ML estimates for materials that may not exist (not first-principles results).

Ca3Pd15Ge2 (P4/mmm)
functional: ML-r²SCAN
shear modulus: 40 GPa